Surrogate-model predictions

Calculations on H at an interstitial site adjacent to Be at an interstitial site in wurtzite ZnO (P6_3mc) with estimated DFT-HSE06 yield a binding energy (positive if they attract) (Be_i(+2) + H_i(+1) → Be_i–H_i(+3)) of -0.84 eV. Calculations on Co at an interstitial site adjacent to K incorporated on the Ti sublattice in anatase (TiO2) with estimated DFT-HSE06 yield a binding energy (positive if they attract) (Fermi level at mid-gap) of 0.81 eV. Calculations on Ba on Hf's site next to Cu on Hf's site in HfSiO4 (I41/amd) with ML-predicted DFT-HSE06 yield a binding energy (positive if they attract) (Ba_Hf(-2) + Cu_Hf(-1) → Ba_Hf–Cu_Hf(-3)) of 0.45 eV. Calculations on Mn incorporated on the Al sublattice adjacent to In incorporated on the Al sublattice in α-Al2O3 with ML-DFT-HSE06 yield a binding energy (positive if they attract) (Fermi level at mid-gap) of 0.07 eV.